Learned estimates of DFT results for possibly hypothetical materials

Nb0.9Mg0.1O2.35 in contact with 4H-SiC; ML-r²SCAN with hybrid band edges (remark: a learned potential made the glass; this method failed a lab check); electron barrier: -0.17 eV
monoclinic ZrNiTi (001) surface (space group Cm, No. 8); ML-DFT-r2SCAN; surface energy: 1.98 J/m²
monolayer MoS2 on 1T-TaS2; ML-r²SCAN+rVV10 with HSE06 band edges (remark: this method failed a lab check); electron barrier: 1.06 eV
tetragonal MgRhZn2 (space group I4/mmm, No. 139); ML-DFT-r2SCAN; plasma frequency: 6.20 eV
Cr(110)/Li2CO3(001); ML-r²SCAN+rVV10 with HSE06 band edges; electron barrier: 3.15 eV
amorphous Si73Al27 oxynitride with 70% N; ML-r²SCAN+rVV10 (remark: a learned potential made the glass); density: 2.97 g/cm³
crystalline NbPdN2/HfO2 interface; ML-DFT-r2SCAN (remark: a learned potential made the glass; this method failed a lab check); effective work function: 4.26 eV
Y–Fe–Sc–B glass (65 at.% Y, 16 at.% Fe, 1 at.% Sc and 18 at.% B); ML-DFT-r2SCAN (remark: a learned potential made the glass); density: 4.63 g/cm³
orthorhombic Ti4In2C (010) surface (space group Pnnm, No. 58); an ML model of the study of adsorption in HSE06 (starting from r²SCAN's structures); adsorption energy of H by HSE06: -0.91 eV
TiN(001)/LaOBr(001); ML-r²SCAN+rVV10 with HSE06 band edges; electron barrier: 0.48 eV
AgNbO3/AgTa0.5Nb0.5O3 on KTaO3(001); an ML model of a dielectric-dependent hybrid + SOC (remark: this method failed a lab check); electron barrier from the first layer into the second: 0.32 eV
tetragonal Al2CrFe2MoO12 (space group P4_2nm, No. 102); ML-r²SCAN+U; mean electron mass: 3.6 electron masses